Neural-network predictions for real and hypothetical materials (not simulated directly):

With ML-r²SCAN, we obtain for La₂ErAlGeAs (space group P6₃mc) a shear modulus of 43 GPa. Calculations on MnFe₄C₃ (manganese iron carbide) (space group Cmcm) with ML-r²SCAN yield a shear modulus of 94 GPa. Calculations on Sr3LuRhO6 (space group R-3c) with ML-r2SCAN+rVV10 yield a shear modulus of 69 GPa. With ML-r²SCAN, we obtain for Ca2Pd2In (space group Immm) a shear modulus of 26 GPa.